Ir3Ag on amorphous Al2O3 with 4.5 O/nm² between them by ML-DFT-r2SCAN (remark: a learned potential made the glass) => work of separation W$_{sep}$ without relaxation 1.90 J/m2
LiLuSi$_2$O$_6$ in No. 47 by ML-DFT-r2SCAN => electron effective mass 0.50 m_0
Ag$_2$BaSiSe$_4$ in No. 23 by ML-DFT-r2SCAN => ion-clamped dielectric constant (r²SCAN) 6.55
V$_8$O$_{10}$CF$_8$ in No. 2 by ML-DFT-HSE06 => estimated band gap 2.04 eV
MgCaTe$_2$ in No. 15 by ML-HSE06, on the structure from r²SCAN+rVV10 => HSE06 electronic dielectric constant 6.52
HgCd$_6$ZnS$_8$ in No. 2, point defect S$_\text{Hg}$ by ML-DFT-HSE06 (remark: further charges may be stable) => transition level ε(0/+1) measured from the VBM 0.67 eV
amorphous Sb7Ti4S89 by an ML model of a learned potential => density (d) 2.40 g/cm^3
double perovskite OsNd$_2$LiO$_6$, T/K = 300 by ML-DFT-r2SCAN => lattice thermal conductivity without isotope scattering 3.7 W/m·K
non-crystalline B$_{14}$Fe$_{71}$Hf$_{15}$ by ML-DFT-r2SCAN (remark: a learned potential made the glass) => formation energy 0.00 eV/atom
Eu$_2$HF in No. 156 by ML-DFT-r2SCAN => G 21.5 GPa
glassy In$_{0.79}$Hf$_{0.15}$Mg$_{0.06}$O$_{1.545}$ by ML-DFT-r2SCAN (remark: a learned potential made the glass) => ε$_s$ 16.8
ordered Cd$_{0.25}$Zn$_{0.75}$Se (10-15) surface in No. 186 by an ML model of the study of adsorption in HSE06 (starting from r²SCAN+rVV10's structures) => HSE06 ΔE$_{ads}$(S) 0.95 eV
Cd$_2$Ba$_4$Te$_3$S$_3$ in No. 43 by ML-r²SCAN+rVV10 (remark: without LO-TO splitting) => highest phonon wavenumber at q = 0 (without LO–TO splitting) 268 cm⁻¹
W$_8$RhRu$_{14}$Pd$_7$Fe$_2$ in No. 160 by ML-DFT-r2SCAN => average linear thermal expansion coefficient at room temperature 7.3 ×10⁻⁶ K⁻¹
AlTa4Se8 in F-43m, (100) surface by ML-DFT-r2SCAN => γ$_{surf}$ 0.31 J/m2
AuAgGa$_{24}$Sc$_6$ in No. 38 by ML-DFT-r2SCAN => bulk modulus K 84 GPa
In(001) contact to single-layer MoTe$_2$ by ML-r²SCAN+rVV10 => ideal work of separation (unrelaxed) 0.41 J/m2
Ga$_3$Mn in No. 187 by ML-DFT-r2SCAN => bulk modulus K 76 GPa
Fm-3m BaS(100) on Cm B4C(010) by ML-r²SCAN+rVV10 with HSE06 band edges => barrier height for holes going from the film to the substrate -0.80 eV
SnB$_3$O$_6$ (011) surface in No. 14, from the bulk band edges by ML-DFT-HSE06 => IP 8.08 eV
amorphous Co30Fe46Hf12B12 by ML-DFT-r2SCAN (remark: a learned potential made the glass) => mass per unit volume 9.23 g/cm^3
Hf in No. 194, Ir in dilute solid solution by ML-DFT-r2SCAN => ΔH$_{sol}$ (elemental solute reference) -0.38 eV
glassy Sc$_{0.63}$Hf$_{0.37}$O$_{1.685}$ by ML-r²SCAN+rVV10 (remark: a learned potential made the glass) => tensile modulus 143 GPa
PdTl$_2$As$_2$Se$_6$ in No. 2 by ML-DFT-HSE06 => estimated band gap 1.26 eV